Estimates for ideal, clean interfaces

According to surrogate r²SCAN+rVV10, Nb(110) on a Nb-terminated aluminium diboride-type NbB2(0001) substrate (remark: this method has passed no lab check, and failed one on pairs that react) has a work of separation (WoS) of 5.2 J/m2.
According to surrogate r²SCAN+rVV10, Ir(100) grown on Bi(01-12) has a work of interfacial separation of 3 J/m2.
According to surrogate r²SCAN+rVV10, hexagonal ZnS(0001)B grown on Zr2N2S(0001) has a work of interfacial separation of 0.5 J/m2.
According to surrogate r²SCAN+rVV10, LaTe(100) grown on CuInTe2(001) (remark: this method failed a lab check: work of separation) has a work of interfacial separation of 1.2 J/m2.
According to surrogate r²SCAN+rVV10, HoAs(100) grown on NbPd3(001) has a work of interfacial separation of 3 J/m2.
According to surrogate r²SCAN+rVV10, ZrH2(101) grown on MnIr(101) has a work of interfacial separation of 2.9 J/m2.
At the surrogate r²SCAN+rVV10 level, I4/mcm W2B(101) on I4/mmm Hf3Te2(001) shows a work of interfacial separation of 1.4 J/m2.
At the surrogate r²SCAN+rVV10 level, I-43d Cu15Si4(110) on P63/mmc Os(10-11) shows a work of interfacial separation of 4.9 J/m2.
According to surrogate r²SCAN+rVV10, HfC(100) grown on NiSb(10-11) has a work of interfacial separation of 2.2 J/m2.
According to surrogate r²SCAN+rVV10, MgCO3(10-14) grown on ScBO3(10-14) has a work of interfacial separation of 1.9 J/m2.
According to surrogate r²SCAN+rVV10, Zr3AlN(001) grown on Ba2Nb5O9(001) has a work of interfacial separation of 2.3 J/m2.
According to surrogate r²SCAN+rVV10, OsAl2(001) grown on Bi2Te3(0001) has a work of interfacial separation of 0.9 J/m2.
At the surrogate r²SCAN+rVV10 level, NbB(010) grown on ZnP2(001) (remark: this method failed a lab check: work of separation) shows a work of interfacial separation of 2.5 J/m2.
At the surrogate r²SCAN+rVV10 level, CoPt(100) grown on Ga(111) shows a work of interfacial separation of 3.8 J/m2.
According to surrogate r²SCAN+rVV10, Ca2SiO4(010) grown on CuAlS2(101) has a work of interfacial separation of 1.8 J/m2.
At the surrogate r²SCAN+rVV10 level, hexagonal ZnS(0001)A [4H polytype] grown on CdCl2(0001) shows a work of interfacial separation of 0.2 J/m2.